Output of a DFT surrogate for materials that may not exist.

amorphous As26Ge4Te62S8 was studied in ML-r2SCAN+D3 (remark: a learned potential made the glass), where its estimated gap without tail states equals 1.03 eV.
Within ML-DFT-HSE06, amorphous As10Sb31Ga9Se50 (remark: a learned potential made the glass) is found to have an estimated gap without tail states of 1.76 eV.